Estimates, from a fitted model

For each compound: ML-estimated band gap [electronvolts]; ML-estimated atomic volume Ω [Å³]
Ba0.88Sr0.12TiO3: 3.32 12.77
monoclinic Li2MnS1.94Se0.06O8 (P21/c): 5.83 12.12
rhombohedral Bi1.68Sb0.32Te1.36Se1.64 (R-3m): 0.23 30.6
BSr6BrS7: 3.42 25.9
Ta2SrNa2O7: 3.85 13.15
CuNb2O9Sr3: 2.49 12.70
Cd2SrF6: 7.26 14.64
Ni3.99Mg0.01B6O13: 4.21 8.52